Estimates from a network trained on simulations for real and hypothetical materials:

[ML-DFT (r2SCAN)] a-ZrO2–AuW interface (remark: a learned potential made the glass): unrelaxed work of separation = 1.12 J/m²
[ML-DFT (r2SCAN)] a-Al2O3–CdTi interface, interfacial oxygen 2 nm⁻² (remark: a learned potential made the glass): unrelaxed work of separation = 2.13 J/m²
[ML-DFT (r2SCAN)] a-Al2O3–largely disordered SiMg interface, interfacial oxygen 4.5 nm⁻² (remark: a learned potential made the glass): unrelaxed work of separation = 2.89 J/m²
[ML-DFT (r2SCAN)] a-HfO2–V3Nb interface (remark: a learned potential made the glass): unrelaxed work of separation = 3.49 J/m²